Calculated results with some random noise added

approximate HSE06 predicts that a lithium–aluminum defect pair (LiGa–AlGa) in beta-gallium oxide has an ε(+1/0) − Ev of 1.16 eV.

approximate HSE06 gives an oxygen–fluorine defect pair (Oᵢ–F(O)) in α-alumina (remark: F_O–O_i(-1) has rearranged away from the named sites) a complex binding energy (Fermi energy at mid-gap, energy released on pairing) of 3.16 eV.

approximate r2SCAN gives Br migration by the interstitial mechanism in GaSb (F-43m) (zinc-blende, charge +1) (remark: The final single points moved r2SCAN's barrier by -0.14 eV, so it depends on the k-points, or on which electronic state a run finds) a 3D migration energy barrier Em of 1.41 eV.

approximate HSE06 predicts that Ca on Hf's site next to Ca on Hf's site in monoclinic HfO2 (P21/c) (remark: the host may rearrange around Ca_Hf–Ca_Hf(0); the host may rearrange around Ca_Hf(0)) has a complex binding energy ((Ca(Hf)-Ca(Hf))⁰ from Ca(Hf)⁰ + Ca(Hf)⁰, energy released on pairing) of 0.46 eV.

approximate HSE06 predicts that an indium–bismuth defect pair (InSi–BiSi) in silicon has a complex binding energy (Fermi energy at the valence band edge, energy released on pairing) of 0.42 eV.

approximate r2SCAN gives Co migration by the interstitial mechanism in SiC (F-43m) (3C, charge 0, unpaired electrons: 1) a 3D migration energy barrier Em of 2.69 eV.

approximate HSE06 predicts that a vacancy–fluorine defect pair (VSr–FO) in tetragonal strontium titanate (I4/mcm) (remark: sensitive to the host's soft mode; the perfect host can distort, which the reference lacks) has a complex binding energy ((F(O)-v(Sr))⁻¹ from F(O)⁺¹ + v(Sr)⁻², energy released on pairing) of -0.38 eV.

approximate HSE06 predicts that an indium–iron defect pair (InGa–FeGa) in gallium nitride has an Ec − ε(0/−1) of -0.38 eV.

approximate HSE06 predicts that vacancy-mediated germanium diffusion on the aluminum sublattice in aluminum nitride (2- charge state) has a (0 0 1) in-plane migration barrier of 2.73 eV.

approximate HSE06 predicts that a vacancy–silicon defect pair (VIn–SiIn) in indium phosphide (remark: Si_In–v_In(+1) can rearrange into a lower defect; the host may rearrange around Si_In–v_In(+1); Si_In–v_In can rearrange into a lower defect; v_In(0) can rearrange into a lower defect; the host may rearrange around v_In(0); v_In can rearrange into a lower defect) has a complex binding energy ((Si(In)-v(In))⁺¹ from Si(In)⁺¹ + v(In)⁰, energy released on pairing) of -0.41 eV.

approximate HSE06 gives a nitrogen–aluminum defect pair (NO–AlIn) in bixbyite indium oxide (Ia3̄) an Ec − ε(+2/+1) of 0.94 eV.

approximate HSE06 predicts that an oxygen–fluorine defect pair (Oᵢ–F(O)) in monoclinic ordered Hf₀.₅Zr₀.₅O₂ (Pc) (an ordered alloy) (remark: the host may rearrange around F_O–O_i(+2)) has a complex binding energy ((F(O)-Oᵢ)⁺² from F(O)⁺¹ + Oᵢ⁺¹, energy released on pairing) of -0.44 eV.